# Properties predicted by machine learning for known or invented materials

| formula | space group | theory | result |
|---|---|---|---|
| Sr4BiSbO | I4mm | ML-r²SCAN+rVV10 and r²SCAN | hole-polaron binding energy E_b 30 meV |
| PtGaSe3 | #164 | ML-r²SCAN + SOC | r2SCAN E_g w/ SOC 0.26 eV |
| Tl3MnF6 | #14 | ML-r²SCAN+U | predicted volume deformation potential of the band gap a_V 2.51 eV |
| GaAlSb2 | #122 | ML-r²SCAN+rVV10 and r²SCAN | effective g_33 along the optimum direction 16 mV m/N |
| Ga6Sb2Te3Se | #12 | ML-r²SCAN+rVV10 | elastic constant C33 75 GPa |
| Sc2Pa3V4Si4C3 | #15 | ML-r2SCAN | ε_2^inter(0.75 eV) 40.2 |
| Y2La3Pd2 | #12 | ML-r2SCAN | average sound velocity 1.92 km/s |
| FeTe4Br6 | #15 | ML-r²SCAN+rVV10 | energetic preference for ferromagnetism over the lowest-lying alternative ordering -6 meV per magnetic atom |